# Estimates from a network trained on simulations for possibly hypothetical materials (not calculations)

When Sr3Mn2Si4O14 [C2/c] is calculated with ML-r²SCAN+U and HSE06, the static εr is 9.2.